Source of all values: a machine-learned model estimating the named method's output, not calculations or measurements. Some random noise has been added.

For the Cu_Mo substitutional defect paired with an extra C atom between lattice sites at nearest-neighbour distance in MoS2 (P63/mmc), the pair binding energy (neutral charge states, negative if unbound) expected from ML-estimated HSE06 is 1.88 eV.
In the ML-estimated HSE06 description of an interstitial Zn atom adjacent to the Ga_Si substitutional defect in SiGe, ordered as zinc blende (the real alloy is random), the binding energy (drop in energy from two distant neutral defects to one neutral pair) is 1.59 eV.
The ML-estimated r2SCAN dopant segregation energy (positive if the dopant prefers the semiconductor interior to every interface site) for the Zn-on-Si substitution at the interface that Si(001) forms with amorphous Sc0.8Y0.2O1.5 (remark: an idealized interface; a learned potential made the glass) is about 0.17 eV.
In the case of a single S atom replacing Si at the interface of Si(111) with an overlayer of Er5Si3 (Mn5Si3 type) (remark: an idealized interface), the segregation energy (dopant energy at the best interface site minus that inside the semiconductor) from ML-estimated r2SCAN is -4.22 eV.
With the ML-estimated r2SCAN functional, the separation energy per unit area (after relaxation, impurity kept on the side that minimizes the energy) for Ru(0001) on Si-ended X1 oxyorthosilicate-type La2SiO5(010) with O impurities at 8.1e14 cm⁻² where the two meet (remark: not checked against measurements) works out to 0.4 J/m².
According to ML-estimated r2SCAN+rVV10, the relaxed separation energy per unit area for the Ta(110)-on-MoN(10-10) (δ-MoN structure) interface carrying 6.2 atoms of C per square nanometre (remark: this method has passed no lab check, and failed one on pairs that react) equals 2.6 J/m².
ML-estimated r2SCAN work of separation (relaxed separated slabs minus the joined interface, per unit area, with the impurity on its preferred side) for an overlayer of Co(0001) on SrO-ended SrTiO3(001) (cubic perovskite structure) with Cl at a dose of 4.0e14 cm^-2 at the buried interface (remark: not checked against measurements): 0.4 J/m2.
The neutral-pair binding energy that ML-estimated HSE06 assigns to the Al-on-Ge substitution next to a single Fe interstitial in SiGe, ordered as zinc blende (the real alloy is random) is 1.6 eV.
